| crystal | symmetry | case | method | remark | result |
|---|---|---|---|---|---|
| La4SnAs2S | P2/m | - | ML-r²SCAN | - | intrinsic resistivity at 300 K 51 μΩ-cm |
| amorphous Fe91Mg9 oxynitride with 87% N | - | - | ML-r²SCAN | a learned potential made the glass | static dielectric constant ε_0 16.6 |
| Ti3AlN (110)/YCuO2 (11-20) junction | - | - | ML-r²SCAN+rVV10 | this method failed a lab check | ideal work of separation 3.10 J/m² |
| K2GeSe3 | P-1 | Cl on Ge's site | ML-HSE | further charges may be stable | trap level E_t − E_v (+/0) 1.01 eV |